Surrogate-model predictions

Calculations on hexagonal Zr2InN(10-10) on top of tetragonal CaCrO4(110) with ML-r2SCAN+rVV10 (remark: this method failed a lab check: work of separation) yield a work of separation of 1.66 J m⁻².
Calculations on Fm-3m NiSi2(111) on Fm-3m Fe3Si(111) with ML-r2SCAN+rVV10 yield a work of separation of 5.18 J m⁻².
Calculations on cubic HoRh(110) on top of cubic CaF2(111) with ML-r2SCAN+rVV10 (remark: this method failed a lab check: work of separation) yield a work of separation of 0.74 J m⁻².
With ML-r2SCAN+rVV10, we obtain for orthorhombic PtSi(100) on top of hexagonal Ru2B3(10-12) a work of separation of 3.4 J m⁻².
With ML-r2SCAN+rVV10, we obtain for orthorhombic PtSi(011) on top of tetragonal ZnF2(101) (remark: this method failed a lab check: work of separation) a work of separation of 1.12 J m⁻².
Calculations on Cmce CoGe2(201) on P21/m HfSe3(101) with ML-r2SCAN+rVV10 (remark: this method failed a lab check: work of separation) yield a work of separation of 0.78 J m⁻².
With ML-r2SCAN+rVV10, we obtain for Pbcn BiVO4(010) on R-3c AlF3(01-12) a work of separation of 1.22 J m⁻².
With ML-r2SCAN+rVV10, we obtain for orthorhombic Na2PtO2(001) on top of SnSe(010) (Cmcm) a work of separation of 0.48 J m⁻².
Calculations on cubic NbC(100) on top of monoclinic BiVO4(010) with ML-r2SCAN+rVV10 (remark: this method failed a lab check: work of separation) yield a work of separation of 1.25 J m⁻².
Calculations on cubic YSb(100) on top of tetragonal BaHCl(101) with ML-r2SCAN+rVV10 (remark: this method failed a lab check: work of separation) yield a work of separation of 0.95 J m⁻².
Calculations on rhombohedral Ti2O3(0001) on top of trigonal PtSe2(0001) with ML-r2SCAN+rVV10 yield a work of separation of 1.55 J m⁻².
Calculations on cubic KCl(110) on top of tetragonal HfSiO4(100) with ML-r2SCAN+rVV10 yield a work of separation of 0.78 J m⁻².
Calculations on cubic FeRh(110) on top of monoclinic CuAl(001) with ML-r2SCAN+rVV10 yield a work of separation of 3.09 J m⁻².
With ML-r2SCAN+rVV10, we obtain for Cmcm TaB(001) on Pm-3m NbIr3(110) a work of separation of 5.17 J m⁻².
With ML-r2SCAN+rVV10, we obtain for tetragonal Hf2Ge(101) on top of rhombohedral PtCoO2(0001) a work of separation of 6.01 J m⁻².
With ML-r2SCAN+rVV10, we obtain for cubic CoGa(110) on top of cubic HfO2(111) (remark: this method failed a lab check: work of separation) a work of separation of 0.65 J m⁻².